# Approximate values from a learned model for real and hypothetical materials

## 1L-phosphorene supported on Al (111)
ML-r2SCAN+rVV10 results
ideal work of separation (unrelaxed): 0.7 J/m²

## 1L-Bi2Te3 supported on Mo (100)
ML-r2SCAN+rVV10 results
ideal work of separation (unrelaxed): 3.9 J/m²

## 1L-PdSe2 supported on Ru (10-10)
ML-r2SCAN+rVV10 results
ideal work of separation (unrelaxed): 4.6 J/m²

## monolayer α-In2Se3 (tetrahedral In down) on Co(0001)
ML-r2SCAN+rVV10 results
ideal work of separation (unrelaxed): 2.0 J/m²

## monolayer SnS on As(01-12)
ML-r2SCAN+rVV10 results
ideal work of separation (unrelaxed): 0.4 J/m²

## 1L-BiOI supported on Rh (110)
ML-r2SCAN+rVV10 results
ideal work of separation (unrelaxed): 1.1 J/m²

## monolayer GeS on MoSi2(110)
ML-r2SCAN+rVV10 results
ideal work of separation (unrelaxed): 1.4 J/m²

## 1L-BiOI supported on Rh (100)
ML-r2SCAN+rVV10 results
ideal work of separation (unrelaxed): 1.0 J/m²